TiSe₂ contact to single-layer phosphorene; ML-r2SCAN+rVV10 with HSE06 band edges (remark: this method failed a lab check); Schottky barrier to the conduction band: 1.3 eV
monolayer WSSe (S side down) on Zn(0001); ML-r2SCAN+rVV10 with HSE06 band edges (remark: this method failed a lab check); Schottky barrier to the conduction band: 0.4 eV
VS₂ contact to single-layer TiS₃; ML-r2SCAN+rVV10 with HSE06 band edges (remark: this method failed a lab check); Schottky barrier to the conduction band: 0.8 eV
VSe₂ contact to single-layer Bi₂Te₃; ML-r2SCAN+rVV10 with HSE06 band edges (remark: this method failed a lab check); Schottky barrier to the conduction band: 0.0 eV
Tl(101̄0) contact to single-layer SnS; ML-r2SCAN+rVV10 with HSE06 band edges (remark: this method failed a lab check); Schottky barrier to the conduction band: 0.7 eV
Ir(110) contact to single-layer ZrS₂; ML-r2SCAN+rVV10 with HSE06 band edges (remark: this method failed a lab check); Schottky barrier to the conduction band: 0.7 eV
monolayer MoSe2 on Cd(0001); ML-r2SCAN+rVV10 with HSE06 band edges (remark: this method failed a lab check); Schottky barrier to the conduction band: 0.4 eV
monolayer SnSe2 on TaS2; ML-r2SCAN+rVV10 with HSE06 band edges (remark: this method failed a lab check); Schottky barrier to the conduction band: 0.9 eV
monolayer ZrSe2 on Ni(111); ML-r2SCAN+rVV10 with HSE06 band edges (remark: this method failed a lab check); Schottky barrier to the conduction band: 0.3 eV
Ru(101̄0) contact to single-layer arsenene; ML-r2SCAN+rVV10 with HSE06 band edges (remark: this method failed a lab check); Schottky barrier to the conduction band: 1.0 eV
Bi(0001) contact to single-layer PbI₂; ML-r2SCAN+rVV10 with HSE06 band edges (remark: this method failed a lab check); Schottky barrier to the conduction band: -0.1 eV
monolayer BiOCl on TaN(110); ML-r2SCAN+rVV10 with HSE06 band edges (remark: this method failed a lab check); Schottky barrier to the conduction band: -0.1 eV
Cu₃Au(111) contact to single-layer ZrSe₂; ML-r2SCAN+rVV10 with HSE06 band edges (remark: this method failed a lab check); Schottky barrier to the conduction band: 0.2 eV
TiSe₂ contact to single-layer GaTe; ML-r2SCAN+rVV10 with HSE06 band edges (remark: this method failed a lab check); Schottky barrier to the conduction band: 1.7 eV
monolayer WSSe (Se side down) on Nb2CS2; ML-r2SCAN+rVV10 with HSE06 band edges (remark: this method failed a lab check); Schottky barrier to the conduction band: 2.0 eV
monolayer Bi2Te3 on Sn(100); ML-r2SCAN+rVV10 with HSE06 band edges (remark: this method failed a lab check); Schottky barrier to the conduction band: -0.6 eV